| Crystal | Space group | Method | ε_2^inter(3 eV) |
|---|---|---|---|
| GaAl3Sc8La5 | P3m1 | ML-r2SCAN meta-GGA | 11 |
| WRuSrSi2 | I-4m2 | ML-r2SCAN meta-GGA | 13 |
| ZnPdMg4 | I4/mcm | ML-r2SCAN meta-GGA | 5.0 |
| SrZnGe2Al | I-4m2 | ML-r2SCAN meta-GGA | 20 |
| Cu3Au2Sc4 | P-3m1 | ML-r2SCAN meta-GGA | 9 |
| Pd2WGe3 | Pmc21 | ML-r2SCAN meta-GGA | 17 |
| PdLa2N | R3m | ML-r2SCAN meta-GGA | 10 |
| AlGaZn2Sr | I4mm | ML-r2SCAN meta-GGA | 16 |
| GaPt2SrSi | P4/nmm | ML-r2SCAN meta-GGA | 6.3 |
| SnGaSc | P3m1 | ML-r2SCAN meta-GGA | 21 |
| InZn2Pt4Mg | P4/mmm | ML-r2SCAN meta-GGA | 11 |
| Rh14Pd2Ir2Sc3Mg3 | P4mm | ML-r2SCAN meta-GGA | 15 |